The (015) surface of Ta3W [Immm] was studied in ML-r2SCAN, where its work function equals 4.09 eV. Be2Ga6Se9S [Amm2] was studied in ML-r2SCAN+rVV10, where its mean linear thermal expansion at 300 K equals 7.9 ppm/K. Within ML-r2SCAN with HSE06 band edges, a hydrogen interstitial defect in Ag2V4O11 (silver vanadium oxide) [C2/m] (remark: further charges may be stable) is found to have a transition level above valence band (+1/0) of 1.88 eV. An aluminum substitutional on tellurium in BaSc2Te4 [Pnma] (optimal growth conditions for forming the defect) was studied in ML-r2SCAN+rVV10 with HSE06 band edges (remark: further charges may be stable), where its formation energy with Fermi level in mid gap equals 2.51 eV. Si18.2Al10.5Y7.6O63.6 glass was studied in ML-r2SCAN (remark: a learned potential made the glass), where its formation energy equals -3.16 eV/atom. Within ML-r2SCAN, amorphous SiO2/HfO2 with a mixed-oxide dipole layer (75% In, 25% Cs) (remark: a learned potential made the glass; this method failed a lab check; the HfO2 is largely crystalline) is found to have a threshold shift of -0.736 V. CuAlSnS4 [I-4] (for T = 300 K) was studied in ML-r2SCAN, where its isotopically pure lattice thermal conductivity equals 7.8 W/(m K). Cu2Cd2O5 [R-3m] was studied in ML-r2SCAN, where its shear modulus equals 31.1 GPa. Within ML-LDA, the (021) facet of HfNb3C4 [Cmmm] is found to have a surface energy of 1.99 J/m2. Cs2Sc2HfS6 [C2/m] was studied in ML-r2SCAN, where its mean electron mass equals 0.74 m_e. Ru2CuGa [I4/mmm] was studied in ML-r2SCAN, where its bulk modulus equals 224 GPa. The (001) facet of Au2SiO5 [C2/c] (from the bulk band edges) was studied in ML-r2SCAN, where its ionization energy equals 7.23 eV.